## junction between In0.5625Ga0.4375As and Al0.875Ga0.125As, coherently strained to (001)-oriented Al0.1875Ga0.8125As
ML-HSE06 with spin–orbit coupling results
predicted band gap of In0.5625Ga0.4375As: 0.68 eV

## GeSc3Sb4 in No. 146
ML-DFT-r2SCAN results
B/G: 2.22

## C12H38Lu4N2O6 in No. 2
ML-r2SCAN+rVV10 results
bulk modulus (K): 18 GPa

## Bi3AgNi16Zn12 in No. 160
ML-DFT-r2SCAN results
CIELAB lightness L*: 78.2

## Al4GaRhY2 in No. 38
ML-DFT-r2SCAN results
interband contribution to ε2 at 0.5 eV: 33.2

## ThAgKCl6 in No. 163
ML-r2SCAN shifted to the HSE06 gap with spin–orbit coupling results
refractive index at 589 nm for light polarized along c: 1.68

## Ni6ZnAl4Ca5 in No. 6
ML-DFT-r2SCAN results
plasmonic figure of merit −ε′/ε″ at 633 nm: 0.40

## K7Rb3GePAu3O11 in No. 2, temperature: 300 K
ML-DFT-r2SCAN results
percentage of the inverse lifetime of heat-carrying phonons due to four-phonon collisions: 19.1

## PtNb2Sn in No. 40
ML-DFT-r2SCAN results
plasma frequency along the direction where it is highest: 3.12 eV

## Al4Sr9Ca3O16F4 in No. 89
ML-DFT-r2SCAN results
electronic zero-frequency reflectivity R(0): 0.080

## Au5B2 in No. 15
ML-DFT-r2SCAN results
E_coh: 4.04 eV/atom

## lithium carbide (Li2C2) in No. 71
ML-r2SCAN shifted to the HSE06 gap results
direct absorption edge (α = 10 μm⁻¹): 5.69 eV